Within ML-r²SCAN, TlPbO(AsO4) (No. 15) is found to have a hole mass of 1.87 m_e. ZrMn2SnO8 (No. 65) was studied in ML-r2SCAN+U, where its hole mass equals 1.93 m_e. Within ML-r²SCAN, C20H18O (No. 2) is found to have a hole mass of 9.2 m_e. Within ML-r2SCAN+rVV10, C7O13RuN6 (No. 11) is found to have a hole mass of 5.7 m_e.